Surrogate-model predictions

| Crystal | Symmetry | Case | Theory | Remark | Result |
|---|---|---|---|---|---|
| monoclinic HfO2 | P21/c | nearest-neighbour configuration of a single Al atom replacing Hf and the Be_i defect | estimated HSE06 | shallow levels aren't counted | +2/+1 level, VBM-referenced 0.16 eV |
| SiC | F-43m | vacancy-mediated In diffusion, 3C, on Si's site, paired with a vacancy of Si, charge -2 | ML-estimated r2SCAN | - | migration energy 3.94 eV |
| alpha-Al2O3 | - | single Ga atom replacing Al in the first coordination shell of Sn substituting for Al | ML-predicted HSE06 | - | defect-pair binding energy for Ga_Al(0) + Sn_Al(+1) → Ga_Al–Sn_Al(+1) 0.03 eV |
| β-Ga2O3 | - | Se_O substitutional defect as a nearest neighbour of Re occupying one Ga site | estimated HSE06 | - | complex binding energy with E_F at the conduction band's bottom 0.22 eV |